Estimates, from a fitted model

# ML-estimated ionization energy IE [eV]; ML-estimated bandgap [eV]; ML-estimated linear thermal expansion coefficient [10⁻⁶/K]; ML-estimated high-frequency dielectric constant; ML-estimated formation enthalpy [eV/atom]
KPRb2 | 1.88 0.95 38.8 5.7 -0.35
SrPr3Zn11P11 | 4.79 0.58 12.0 12.2 -0.75
CaCuSF | 4.94 3.23 17.0 4.82 -2.29
Sn0.7125Ge0.2375Se | 5.01 0.93 14.8 15.1 -0.42
potassium tin trichloride | 6.69 3.53 30.3 3.37 -1.58
NiPS2.8Se0.2 | 6.33 1.57 13.8 7.2 -0.43
In0.92Ga0.08Sb | 4.84 0.23 5.7 15.3 -0.15
YSn3P3 | 4.62 0.51 12.0 17.2 -0.54
CdI | 6.08 2.48 37.7 5.9 -0.51
YbH6CI3O [Pc] | 5.14 1.86 24.5 3.70 -0.77
H8C2S2I3BrGe4 | 6.05 2.70 25.8 4.03 -0.19
Sn2SeO | 4.87 0.87 16.9 12.2 -0.90
Cs2LiAu3C6N6 | 6.36 3.51 23.8 3.15 0.01
Ba4Sr4Ag3Se3F13 | 5.51 3.55 18.6 3.26 -3.21
K3GaN2 [Ia-3] | 2.49 1.45 24.2 4.02 -0.24
PbCuSF | 5.15 1.84 18.3 7.8 -1.13
Cu1.8Co0.2O | 5.46 2.33 2.8 6.9 -0.64
Al3Zn6P7 | 5.41 1.69 9.3 10.1 -0.49
RbLi2Sb | 3.02 1.42 27.6 6.0 -0.62
Sn2Se3 [Pnma] | 5.07 0.81 15.3 11.3 -0.44
Cu1.83Li0.17SnS3 | 5.46 1.00 10.7 8.7 -0.48
H8C2O2Cl3BrN4 | 7.90 4.71 34.3 2.70 -0.37
CsMgSb | 2.75 1.02 24.3 7.2 -0.69
GaAs0.8Sb0.2 | 5.17 0.96 6.2 12.0 -0.36
Xe0.97H0.03 | 9.46 8.68 51.3 2.87 -0.51
Na2B8S13 | 6.51 3.20 16.9 4.46 -0.64
ScCoAg2Se4 | 5.71 0.89 12.1 9.6 -0.74